Machine-learning estimates, not calculations

monoclinic ZrO2, nearest-neighbor Sc_Zr–O_i pair
functional: estimated HSE06 hybrid DFT
E_b (Sc_Zr (q = -1) + O_i (q = +1) → (Sc_Zr–O_i) (q = 0), energy released on pairing): 0.54 eV

Si, nearest-neighbor Sb_Si–Se_Si pair
functional: ML-HSE06 hybrid DFT
remark: shallow levels aren't counted
(+2/+1) double donor level above the valence band: 0.02 eV

theta-Al2O3, nearest-neighbor As_O–Si_Al pair
functional: ML-HSE06 hybrid DFT
E_b (As_O (q = +3) + Si_Al (q = +1) → (As_O–Si_Al) (q = +4), energy released on pairing): -1.35 eV

4H-SiC (space group P6_3mc, No. 186), nearest-neighbor Ga_C–S_C pair
functional: ML-predicted HSE06 hybrid DFT
E_b (Ga_C (q = 0) + S_C (q = +2) → (Ga_C–S_C) (q = +2), energy released on pairing): 0.24 eV

ferroelectric orthorhombic HfO2, nearest-neighbor F_O–P_O pair
functional: ML-estimated HSE06 hybrid DFT
E_b (neutral pair from neutral constituents, energy released on pairing): 3.54 eV

α-quartz GeO2 (space group P3121), Ga on Ge's site next to W on Ge's site
functional: estimated HSE06 hybrid DFT
remark: shallow levels aren't counted
(0/-1) acceptor level above the valence band: 4.32 eV

Si2N2O (space group Cmc21), O on N's site next to interstitial Cu
functional: estimated HSE06 hybrid DFT
remark: shallow levels aren't counted
(+2/0) transition level above the valence band: 2.7 eV

β-Ga2O3, nearest-neighbor F_O–La_Ga pair
functional: surrogate HSE06 hybrid DFT
E_b (Fermi level in the middle of the gap, energy released on pairing): 0.25 eV

MgO, nearest-neighbor Mn_i–Na_i pair
functional: ML-estimated HSE06 hybrid DFT
E_b (Mn_i (q = +3) + Na_i (q = +1) → (Mn_i–Na_i) (q = +4), energy released on pairing): -1 eV

α-quartz SiO2 (space group P3_221, No. 154), nearest-neighbor Cu_i–H_i pair
functional: ML-estimated HSE06 hybrid DFT
remark: shallow levels aren't counted
(+2/0) transition level above the valence band: 3.42 eV

hexagonal La2O3, nearest-neighbor Cl_O–Sr_La pair
functional: estimated HSE06 hybrid DFT
remark: shallow levels aren't counted
(+2/0) transition level above the valence band: 0.71 eV

zircon-type ZrSiO4 (space group I4_1/amd, No. 141), migration of the Ca interstitial, q = +2
functional: ML-predicted r2SCAN meta-GGA
migration barrier: 0.22 eV

GaAs, migration of the S interstitial, q = +2
functional: ML-estimated r2SCAN meta-GGA
migration barrier: 1.17 eV

ceria (CeO2) (space group Fm-3m), interstitial Ce next to interstitial O
functional: surrogate HSE06 hybrid DFT
E_b (Fermi level in the middle of the gap, energy released on pairing): 0.37 eV

AlN, nearest-neighbor Sr_Al–Zn_Al pair
functional: surrogate HSE06 hybrid DFT
E_b (Sr_Al (q = 0) + Zn_Al (q = 0) → (Sr_Al–Zn_Al) (q = 0), energy released on pairing): 0.69 eV

tetragonal rutile SnO2, nearest-neighbor F_O–Mg_Sn pair
functional: ML-estimated HSE06 hybrid DFT
remark: shallow levels aren't counted
(0/-1) acceptor level above the valence band: 0.9 eV

HfSiO4 (space group I4_1/amd, No. 141), nearest-neighbor Zn_Si–Si_i pair
functional: ML-estimated HSE06 hybrid DFT
remark: shallow levels aren't counted
(+2/0) transition level above the valence band: 4.21 eV

GaN, nearest-neighbor Mg_Ga–Y_Ga pair
functional: ML-predicted HSE06 hybrid DFT
E_b (Mg_Ga (q = -1) + Y_Ga (q = 0) → (Mg_Ga–Y_Ga) (q = -1), energy released on pairing): 0.01 eV

ZnTe, V_Te-mediated As_Te diffusion, q = +1
functional: ML-r2SCAN meta-GGA
migration barrier: 1.55 eV

Y2O3 (space group Ia-3), Ni migration by the interstitial mechanism, bixbyite, charge +1
functional: ML-estimated r2SCAN meta-GGA
migration barrier: 0.87 eV

diamond (C), nearest-neighbor Ga_C–Pt_C pair
functional: surrogate HSE06 hybrid DFT
E_b (Fermi level at the valence band maximum, energy released on pairing): 3.56 eV

h-BN (space group P63/mmc), Be on B's site next to Ca on B's site
functional: ML-estimated HSE06 hybrid DFT
E_b (neutral pair from neutral constituents, energy released on pairing): 2.27 eV

ZnGaInO4 (space group P2/m, No. 10), nearest-neighbor Ga_O–Hf_Zn pair, ordered mixed crystal
functional: estimated HSE06 hybrid DFT
remark: shallow levels aren't counted
(+3/+2) triple donor level above the valence band: 1.49 eV

bulk 2H-WSe2 (space group P6_3/mmc, No. 194), migration of the vanadium interstitial, q = +2
functional: estimated r2SCAN meta-GGA
migration barrier: 1.47 eV